Within ML-DFT (r2SCAN), amorphous Co<sub>0.51</sub>Fe<sub>0.39</sub>B<sub>0.1</sub> (remark: a learned potential made the glass; the modulus is about 15% above a fully relaxed glass's) is found to have a Young modulus of 161 GPa.
Within ML-HSE06+SOC, InAs0.125P0.875/Al0.5Ga0.5As on GaP(001) (remark: this method failed a lab check) is found to have a CBM of Al<sub>0.5</sub>Ga<sub>0.5</sub>As relative to InAs<sub>0.125</sub>P<sub>0.875</sub> of 0.40 eV.
Within an ML model of a dielectric-dependent hybrid+SOC, barium titanate/LaAl<sub>x</sub>Lu<sub>1−x</sub>O<sub>3</sub> (x = 0.25), coherently strained to (001)-oriented PrScO<sub>3</sub> (remark: this method failed a lab check) is found to have a CBM of LaAl<sub>0.25</sub>Lu<sub>0.75</sub>O<sub>3</sub> relative to BaTiO<sub>3</sub> of 3.43 eV.
Sc<sub>5</sub>Ru<sub>6</sub>Si (#194) was studied in ML-DFT (r2SCAN), where its predicted bandgap equals 0.00 eV.
MgNi<sub>2</sub>AlN (#123) was studied in ML-r2SCAN+rVV10, where its ω<sub>p</sub> equals 4.47 eV.
In<sub>x</sub>Ga<sub>1−x</sub>As (x = 0.0625)/Al<sub>0.8125</sub>Ga<sub>0.1875</sub>As<sub>0.75</sub>Sb<sub>0.25</sub>, coherently strained to (001)-oriented In<sub>0.125</sub>Ga<sub>0.875</sub>As was studied in ML-HSE06+SOC (remark: this method failed a lab check), where its CBM of Al<sub>0.8125</sub>Ga<sub>0.1875</sub>As<sub>0.75</sub>Sb<sub>0.25</sub> relative to In<sub>0.0625</sub>Ga<sub>0.9375</sub>As equals 0.36 eV.
Within ML-r2SCAN+rVV10, PtB(10-13) surface (#191) is found to have a work function of 5.10 eV.
Within ML-r2SCAN+rVV10, Ga<sub>5</sub>Nb<sub>2</sub>O<sub>2</sub> (#74) is found to have a formation energy from the elements of -0.99 eV per atom.
Within ML-r2SCAN+rVV10 with HSE06 band edges, Fm-3m HoAs(100) on Pmc21 AlGaN2(100) [wurtzite (11-20)] (remark: this method failed a lab check; 4f levels left out) is found to have an electron injection barrier of 1.90 eV.
BZnAl<sub>2</sub> (#123) was studied in ML-DFT (r2SCAN), where its predicted bandgap equals 0.00 eV.
Within ML-DFT (r2SCAN), the Cd–Ge antisite pair in CdGeO<sub>3</sub> (#148) (charge: 0) is found to have an E<sub>f</sub> (close antisite pair) of 3.25 eV.
Sr<sub>x</sub>Ca<sub>1−x</sub>ZrO<sub>3</sub> (x = 0.5)/BaSn<sub>x</sub>Ge<sub>1−x</sub>O<sub>3</sub> (x = 0.5), coherently strained to (001)-oriented KTaO<sub>3</sub> was studied in an ML model of a dielectric-dependent hybrid+SOC (remark: this method failed a lab check), where its VBM of Sr<sub>0.5</sub>Ca<sub>0.5</sub>ZrO<sub>3</sub> relative to BaSn<sub>0.5</sub>Ge<sub>0.5</sub>O<sub>3</sub> equals -0.29 eV.